Estimates, from a fitted model

# ML-estimated static dielectric constant ε_s; ML-estimated ΔH_f [eV per atom]; ML-estimated band gap [electronvolts]; ML-estimated shear modulus [GPa]; ML-estimated room-temperature thermal conductivity [W/(m K)]
CdCl0.4F1.6: 9.0, -2.2, 5.91, 25, 2.28
SrSn(TiO3)3 (P-6c2): 27.1, -3.0, 3.35, 52, 1.88
TiSbRhO6: 19.0, -2.0, 1.92, 100, 9.1
Hg2B3Te2N3O19: 6.6, -1.0, 3.36, 14, 1.72
Tl2MoO3 (thallium molybdenum oxide): 19.1, -1.4, 1.56, 17, 3.10
Sr2Cd(ClO)2: 13.5, -2.6, 3.68, 29, 1.90
PTlCdO4: 12.7, -1.9, 3.97, 22, 1.38
Ba3CuNb2O9 (barium copper niobate): 35.0, -2.9, 2.52, 68, 2.17
Ba2Ta0.05Nb0.95InLa0.036O6.05: 30.2, -3.0, 3.65, 80, 3.29
Rb2Cs2IrO4 (rubidium cesium iridium oxide): 9.6, -1.4, 1.11, 13, 0.99
Gd2ZnO4: 14.4, -3.2, 4.64, 54, 3.53
Ba2NiGe2O7 (P-42_1m): 8.9, -2.4, 4.10, 37, 2.53
Na9Y2Mo3P3O12: 10.6, -2.1, 2.10, 36, 1.96
Br2CoO3I2: 6.6, -0.49, 2.33, 11, 1.55
Cs18LaLuCl12O6: 8.2, -2.2, 3.91, 8, 0.465
Ca4P8Pt3O30: 7.6, -2.4, 2.63, 40, 3.29